- amorphous As10Te72Se18: ML-r2SCAN+rVV10 (remark: a learned potential made the glass) Young's modulus 18.1 GPa